Estimated by a model fitted to DFT

The (F_O–Nb_Hf) defect complex in baddeleyite-type HfO2 was studied in ML-estimated HSE, where its pairing energy (F_O[+] + Nb_Hf[0] -> (F_O-Nb_Hf)[+], energy cost of separating the pair) equals 0.04 eV. C on Al's site next to Li on Al's site in alpha-Al2O3 [R-3c] was studied in estimated HSE (remark: shallow levels aren't counted), where its (2+/+) charge transition level above the VBM equals 0.48 eV.